Surrogate-model predictions

Cmcm YGe3(010) on Pm-3m SrMg(110) was studied in ML-r2SCAN+rVV10, where its ideal work of separation (W<sub>sep</sub>) equals 2.13 J m-2.
Within ML-r2SCAN+rVV10, Pm-3m LaSn3(100) on Pnma Ni2Si(001) is found to have an ideal work of separation (W<sub>sep</sub>) of 2.5 J m-2.
Within ML-r2SCAN+rVV10, a Ca (111)/YSi (010) stack is found to have an ideal work of separation (W<sub>sep</sub>) of 1.19 J m-2.
a SnSe (010) (Cmcm)/LaOBr (001) stack was studied in ML-r2SCAN+rVV10, where its ideal work of separation (W<sub>sep</sub>) equals 0.32 J m-2.
an AlInP<sub>2</sub> (100) [zincblende (110)]/YNiBi (110) stack was studied in ML-r2SCAN+rVV10, where its ideal work of separation (W<sub>sep</sub>) equals 1.39 J m-2.
Within ML-r2SCAN+rVV10, a LuS (100)/LaRu<sub>2</sub> (110) stack is found to have an ideal work of separation (W<sub>sep</sub>) of 2.62 J m-2.
La (001) deposited on NaTaO<sub>3</sub> (010) (orthorhombic perovskite structure) was studied in ML-r2SCAN+rVV10 (remark: this method failed a lab check: a work of adhesion's change between two substrates), where its separation work equals 1.17 J m-2.
La(001) on Al-ended Ti2AlN(0001) (211 MAX structure) was studied in ML-r2SCAN+rVV10 (remark: this method has passed no lab check, and failed one on pairs that react), where its separation work equals 2.11 J m-2.